Within ML-r2SCAN with HSE06 band edges, vanadium substituting for tin in Cd2GeP4Sn [#82] (remark: further charges may be stable) is found to have an acceptor level (0/-) above Ev of 0.66 eV.